Machine-learning estimates, not calculations

film of V(110) on Ti-terminated Ti5Si3(0001) by ML-predicted r2SCAN+rVV10 (remark: this method has passed no lab check, and failed one on pairs that react) -> work of interfacial separation per unit area 3.89 J m-2
P63mc AlN(11-20) on Cmc21 Ca3Ti2O7(110) by ML-predicted r2SCAN+rVV10 -> interface separation energy 2.16 J m-2
ThP(100) [Fm-3m]/Ru(0001) [P6_3/mmc] interface by ML-predicted r2SCAN+rVV10 -> interface separation energy 3.11 J m-2
Al(110) [Fm-3m]/Ca3AsN(100) [Pnma] interface by ML-predicted r2SCAN+rVV10 (remark: this method failed a lab check: work of separation) -> interface separation energy 1.66 J m-2
Hf2Si(101) [I4/mcm]/SrSn(010) [Cmcm] interface by ML-predicted r2SCAN+rVV10 -> interface separation energy 1.26 J m-2
NaCl(110) [Fm-3m]/Sr3SiO(001) [Pnma] interface by ML-predicted r2SCAN+rVV10 -> interface separation energy 0.56 J m-2
K2PdCl6(111) [Fm-3m]/BAs(111)B [F-43m] interface by ML-predicted r2SCAN+rVV10 -> interface separation energy 1.19 J m-2
V2O5(001) [P2_1/m]/Ac2O3(0001) [P-3m1] interface by ML-predicted r2SCAN+rVV10 -> interface separation energy 1.76 J m-2
Cr5B3(112) [I4/mcm]/VB2(10-11) [P6/mmm] interface by ML-predicted r2SCAN+rVV10 -> interface separation energy 4.62 J m-2
I4/mcm W2B(211) on Im-3m Na(100) by ML-predicted r2SCAN+rVV10 -> interface separation energy 1.41 J m-2
RbAgO(101) [I4/mmm]/SrSb2O6(10-11) [P-31m] interface by ML-predicted r2SCAN+rVV10 -> interface separation energy 0.75 J m-2
Na(110) on Mo2C(111) (ζ-Fe2N structure) by ML-predicted r2SCAN+rVV10 (remark: this method has passed no lab check, and failed one on pairs that react) -> work of interfacial separation per unit area 1.43 J m-2
film of La(001) on B2O3(01−11) by ML-predicted r2SCAN+rVV10 (remark: this method failed a lab check: a work of adhesion's change between two substrates) -> work of interfacial separation per unit area 0.86 J m-2
Ru2Si(001) [Pnma]/NbB(111) [Cmcm] interface by ML-predicted r2SCAN+rVV10 -> interface separation energy 4.57 J m-2
Pd7Se2(100) [P2_1/c]/GaP(110) [F-43m] interface by ML-predicted r2SCAN+rVV10 (remark: this method failed a lab check: work of separation) -> interface separation energy 1.84 J m-2
In(110) [I4/mmm]/CaZn2P2(0001) [P-3m1] interface by ML-predicted r2SCAN+rVV10 (remark: this method failed a lab check: work of separation) -> interface separation energy 0.76 J m-2